Machine-learning estimates, not calculations

When P63/mmc SrIn2P2(0001) on P42/mmc PtS(101) is calculated with estimated r²SCAN+rVV10, the work per unit area to separate the interface into two free surfaces is 1.87 J/m^2.
When W (110) on a MoB (110) substrate is calculated with estimated r²SCAN+rVV10 (remark: this method has passed no lab check, and failed one on pairs that react), the reversible work per unit area to separate the interface into two free surfaces is 4.73 J/m^2.
When a film of NiSi3P4 (100) (I-42m) on SrSe (100) (Fm-3m) is calculated with estimated r²SCAN+rVV10, the work per unit area to separate the interface into two free surfaces is 0.34 J/m^2.
When a film of Mo (100) (Im-3m) on GdVO4 (100) (I4_1/amd) is calculated with estimated r²SCAN+rVV10 (remark: this method failed a lab check: work of separation), the work per unit area to separate the interface into two free surfaces is 1.9 J/m^2.